Within ML-evGW0, Sr2P4Se5S2 (space group Pbcm, no. 57) is found to have an estimated band gap of 3.02 eV. Within ML-HSE, LaBi3Se6 (space group Pna21, no. 33) is found to have an estimated band gap of 1.56 eV. Within ML-HSE, RbKRhF6 (space group P312) is found to have an estimated band gap of 2.36 eV. Within ML-HSE, Y3TiSiTe2Ir2 (space group P-3m1) is found to have an estimated band gap of 0.00 eV. NaCaI3 (space group R3c, no. 161) was studied in ML-HSE, where its estimated band gap equals 5.03 eV. HgCdTe2 (space group Fddd) was studied in ML-HSE, where its estimated band gap equals 0.94 eV. Ta3InNi3Se7 (space group Pm-3, no. 200) was studied in ML-HSE, where its estimated band gap equals 0.12 eV. CaPuIrO6 (space group P-31c, no. 163) was studied in ML-HSE, where its estimated band gap equals 1.53 eV. NdPuO5 (space group C2/c) was studied in ML-HSE (remark: 4f levels left out), where its estimated band gap equals 2.84 eV. Cu18O17(O2) (space group P-3m1, no. 164) was studied in ML-HSE, where its estimated band gap equals 0.00 eV. Within an ML model of an optimally tuned hybrid with spin-orbit coupling, Rb9Cr2Bi3Sb4O18 (space group Pc, no. 7) is found to have an estimated band gap of 3.02 eV. Within ML-HSE, Cs2RbRhCl6 (space group Fm-3m, no. 225) is found to have an estimated band gap of 3.49 eV.